Predictions of a model fitted to DFT (not first-principles results)

Task: estimate the ML-DD-RSH-CAM result for a Zr-on-Li substitution in LiBiSe2 (Pna21) (remark: further charges may be stable).
Answer: ε(0/+) − Ev 1.97 eV

Task: estimate the ML-DFT (r2SCAN) result for Sr2Rh2Zn (C2/c).
Answer: G 25.9 GPa

Task: estimate the ML-DFT (r2SCAN) result for Ca3Al3N5 (P-1).
Answer: high-frequency dielectric constant ε∞ (r2SCAN) 4.73

Task: estimate the ML-r²SCAN with HSE06 band edges result for the CdS(10-10)/VIr3 interface (remark: this method failed a lab check).
Answer: n-SBH 0.20 eV

Task: estimate the ML-r²SCAN+rVV10 with HSE06 band edges result for interstitial Na in InSbSe (Cm) (in the growth that favours it most) (remark: further charges may be stable).
Answer: formation energy with the Fermi level at midgap 0.64 eV

Task: estimate the ML-DFT (r2SCAN) result for RbSrHfF7 (P21).
Answer: formation energy from the elements -3.91 eV atom⁻¹

Task: estimate the ML-r²SCAN+rVV10 result for the NaCd2InTe4(001) surface (I-4) (from the bulk band edges).
Answer: ionization energy 5.49 eV

Task: estimate the ML-hybrid DFT (HSE06) result for the BaSrO2(101) surface (Pnma) (from the bulk band edges).
Answer: ionization energy 3.61 eV

Q: What does an ML model of the study of a defect (r²SCAN+rVV10, against HSE06's band edges, with one trapped carrier's self-interaction removed) give for Ga on Zn's site in Zn4SeS3 (Pmn21) (remark: further charges may be stable)?
A: The E_f(defect) at EF = (EV + EC)/2 for the most favorable chemical potentials is -0.05 eV.

Task: estimate the ML-r²SCAN with hybrid band edges result for a-Tm0.9Ti0.1O1.55 deposited on 4H-SiC (remark: a learned potential made the glass; this method failed a lab check; 4f levels left out).
Answer: conduction-edge offset (Tm0.9Ti0.1O1.55 relative to 4H-SiC) 0.17 eV

Task: estimate the ML-DFT (r2SCAN) result for a dilute Zn solute in Mg (elemental magnesium) (Fm-3m).
Answer: solution energy relative to the elemental solute 0.01 eV

Task: estimate the ML-DFT (r2SCAN) result for La2CuFe3 (Pmm2).
Answer: estimated band gap Eg 0.00 eV

Q: What does ML-r²SCAN+rVV10 give for MnAl3In3Ga2Se11N2 (Cm)?
A: The conduction-band effective mass is 2.12 m₀.

Q: What does ML-r²SCAN with hybrid band edges give for a-B2Ba2O5 deposited on InAlAs2 (remark: a learned potential made the glass; this method failed a lab check)?
A: The conduction-edge offset (B2Ba2O5 relative to InAlAs2) is 1.87 eV.

Q: What does ML-DFT (r2SCAN) give for the (100) surface of BaTe (barium monotelluride) (Fm-3m)?
A: The surface energy per unit area is 0.29 J/m^2.

Task: estimate the ML-hybrid DFT (HSE06) result for the Li3TcN3(100) surface (P21/c) (from the bulk band edges).
Answer: ionization energy 4.17 eV

Task: estimate the ML-DFT (r2SCAN) result for Sr and Zr on each other's sites in SrZrNb4Sn2O15 (Pnma) (charge: 0).
Answer: defect formation energy E_form of a closely spaced antisite pair 2.05 eV

Task: estimate the ML-r²SCAN+U result for Li2MnF5 (C2/c) (remark: without LO-TO splitting).
Answer: highest Γ-point phonon frequency 624 cm^-1

Q: What does ML-r²SCAN+rVV10 with HSE06 band edges give for a Pt(111)/CeO2(110) stack?
A: The n-SBH is 1.20 eV.

Task: estimate the ML-r²SCAN+rVV10 result for non-crystalline Te51Ge36Sb13 (remark: a learned potential made the glass).
Answer: ΔEf 0.06 eV atom⁻¹

Q: What does ML-DFT (r2SCAN) give for Bi and Sr on each other's sites in SrBiO4 (C2/c) (charge: 0)?
A: The defect formation energy E_form of a closely spaced antisite pair is 2.61 eV.

Task: estimate the ML-r²SCAN+rVV10 with HSE06 band edges result for Pt6Si5(001) on Cu2GeS3(010) (remark: this method failed a lab check).
Answer: n-SBH 0.55 eV

Q: What does ML-r²SCAN+U give for the KGaTi2O6(111) surface (C2/c) (from the bulk band edges)?
A: The ionization energy is 6.65 eV.

Q: What does ML-DFT (r2SCAN) give for NaEuCu2F8 (I422)?
A: The hole effective mass is 22.0 m₀.